ML-r2SCAN gives HgLa2C2 (I4/mmm) a G-modulus of 35.7 GPa.